Compound & Symmetry & Functional & Predicted bandgap [eV] \\
\hline
AlAsSe3 & P-1, No. 2 & ML-r2SCAN meta-GGA & 1.72 \\
Ba4ZnGe3Te8 & P312, No. 149 & ML-r2SCAN+rVV10 & 1.33 \\
Ca24CrRu5O36 & P-3, No. 147 & ML-r2SCAN meta-GGA & 0.09 \\
ThB2C & R-3m, No. 166 & ML-r2SCAN+rVV10 & 0.00 \\
Y5Cu4Ag & P4/mmm, No. 123 & ML-r2SCAN meta-GGA & 0.00 \\
CaLuSe2 & R-3m, No. 166 & ML-r2SCAN meta-GGA & 0.00 \\
Co3Ir2Ga4Al & P4/mmm, No. 123 & ML-r2SCAN meta-GGA & 0.00 \\
Mn3Be3C2O3 & R-3c, No. 167 & ML-r2SCAN meta-GGA & 0.00 \\
K6Sr2YNp3Te12 & P2/m & ML-r2SCAN+rVV10 & 0.96 \\
SrCr2O4 & C2/m & ML-r2SCAN+rVV10 & 2.64 \\
K3Ta4O12 & I4/mmm, No. 139 & ML-r2SCAN meta-GGA & 0.00 \\
Li6MgHgTe6 & P63/mmc & ML-r2SCAN+rVV10 & 0.18 \\